Estimated by a model fitted to DFT

Compound & Method & Remark & Result \\
\hline
rhombohedral MoB$_{2}$(10$\bar{1}$4)/tetragonal CdGeAs$_{2}$(100) interface & ML-r2SCAN+rVV10 & this method failed a lab check: work of separation & work of interfacial separation 1.68 J/m2 \\
cubic ScPt$_{3}$(110)/cubic ZrIr$_{3}$(111) interface & ML-r2SCAN+rVV10 & - & work of interfacial separation 4.29 J/m2 \\
IrO$_{2}$(110) covered by Ce(111) & ML-r2SCAN+rVV10 & this method has passed no lab check, and failed one on pairs that react & work of separation (WoS) 5.27 J/m2 \\
trigonal Sb$_{2}$Te(0001)/rhombohedral TlBiS$_{2}$(01$\bar{1}$2) interface & ML-r2SCAN+rVV10 & this method failed a lab check: work of separation & work of interfacial separation 0.41 J/m2 \\
AlB2-type YbSi$_{2}$(10$\bar{1}$1)/tetragonal CuInS$_{2}$(110) interface & ML-r2SCAN+rVV10 & this method failed a lab check: work of separation & work of interfacial separation 1.35 J/m2 \\
cubic RbF(100)/cubic BaSnO$_{3}$(110) interface & ML-r2SCAN+rVV10 & - & work of interfacial separation 0.46 J/m2 \\
cubic TiW(100) [bcc (100)]/C15 YNi$_{2}$(100) interface & ML-r2SCAN+rVV10 & - & work of interfacial separation 3.88 J/m2 \\
hexagonal PtSn(10$\bar{1}$1)/orthorhombic MoP$_{2}$(010) interface & ML-r2SCAN+rVV10 & - & work of interfacial separation 2.03 J/m2 \\
Cr(110) on ZnWO4(010) (wolframite structure) & ML-r2SCAN+rVV10 & this method failed a lab check: a work of adhesion's change between two substrates & work of separation (WoS) 1.87 J/m2 \\
Fm-3m Au(111) on Fm-3m Cu(110) & ML-r2SCAN+rVV10 & - & work of interfacial separation 2.94 J/m2 \\
Pm-3m SrTl(110) on Fm-3m Fe3Al(110) & ML-r2SCAN+rVV10 & - & work of interfacial separation 2.24 J/m2 \\
TiSi$_{2}$(010) (Fddd)/hexagonal WS$_{2}$(0001) interface & ML-r2SCAN+rVV10 & this method failed a lab check: work of separation & work of interfacial separation 0.42 J/m2 \\
cubic RbCaF$_{3}$(100)/tetragonal XeF$_{2}$(101) interface & ML-r2SCAN+rVV10 & - & work of interfacial separation 0.25 J/m2 \\
Cmcm ZrSi2(010) on Pnma Ca2Si(001) & ML-r2SCAN+rVV10 & this method failed a lab check: work of separation & work of interfacial separation 1.7 J/m2 \\
bcc Mo(110)/hexagonal Na$_{3}$As(0001) interface & ML-r2SCAN+rVV10 & this method failed a lab check: work of separation & work of interfacial separation 1.32 J/m2 \\
I4/mmm In(110) on R-3m Pt3Te4(0001) & ML-r2SCAN+rVV10 & - & work of interfacial separation 0.7 J/m2 \\
P213 RhSi(110) on Pnnm NiSb2(101) & ML-r2SCAN+rVV10 & - & work of interfacial separation 1.72 J/m2 \\
rhombohedral Ca$_{2}$PI(0001)/rhombohedral KErTe$_{2}$(0001) interface & ML-r2SCAN+rVV10 & - & work of interfacial separation 0.23 J/m2 \\
WSi$_{2}$(001) covered by Sc(0001) & ML-r2SCAN+rVV10 & this method has passed no lab check, and failed one on pairs that react & work of separation (WoS) 3.97 J/m2 \\
Ti-terminated PbTiO$_{3}$(100) covered by Al$_{3}$Sc(111) & ML-r2SCAN+rVV10 & this method failed a lab check: a work of adhesion's change between two substrates & work of separation (WoS) 1.51 J/m2 \\
Pm-3m YPt3(110) on Fd-3m LaNi2(110) & ML-r2SCAN+rVV10 & - & work of interfacial separation 3.98 J/m2 \\
B-terminated TiB$_{2}$(0001) covered by Ni(001) & ML-r2SCAN+rVV10 & this method has passed no lab check, and failed one on pairs that react & work of separation (WoS) 5.67 J/m2 \\
trigonal CdAs$_{2}$O$_{6}$(10$\bar{1}$0)/tetragonal RbAlF$_{4}$(001) interface & ML-r2SCAN+rVV10 & - & work of interfacial separation 0.41 J/m2 \\
ε-Cu$_{15}$Si$_{4}$(110)/orthorhombic CaBr$_{2}$(110) interface & ML-r2SCAN+rVV10 & this method failed a lab check: work of separation & work of interfacial separation 0.45 J/m2 \\
C15 LuIr$_{2}$(110)/CsCl-type PrHg(110) interface & ML-r2SCAN+rVV10 & - & work of interfacial separation 3.45 J/m2 \\
monoclinic Sr$_{2}$Ru$_{3}$O$_{10}$(10$\bar{1}$)/tetragonal YSi$_{2}$(001) interface & ML-r2SCAN+rVV10 & - & work of interfacial separation 4.21 J/m2 \\
P-3m1 Ti2O(0001) on I-42d CuBSe2(101) & ML-r2SCAN+rVV10 & this method failed a lab check: work of separation & work of interfacial separation 2.96 J/m2 \\
fcc Ag(110)/tetragonal AlInAs$_{2}$(100) [zincblende (110)] interface & ML-r2SCAN+rVV10 & this method failed a lab check: work of separation & work of interfacial separation 1.22 J/m2 \\
rutile RuO$_{2}$(110)/rhombohedral Ca$_{2}$AsI(10$\bar{1}$4) interface & ML-r2SCAN+rVV10 & this method failed a lab check: work of separation & work of interfacial separation 1.93 J/m2 \\
R32 Ni3Se2(10-11) on Pnma SrCaGe(100) & ML-r2SCAN+rVV10 & this method failed a lab check: work of separation & work of interfacial separation 1.17 J/m2 \\
Fm-3m HoTe(100) on F-43m CdTe(100) & ML-r2SCAN+rVV10 & this method failed a lab check: work of separation & work of interfacial separation 0.63 J/m2 \\
hexagonal TiB$_{2}$(10$\bar{1}$1)/rock-salt LiF(100) interface & ML-r2SCAN+rVV10 & this method failed a lab check: work of separation & work of interfacial separation 0.72 J/m2 \\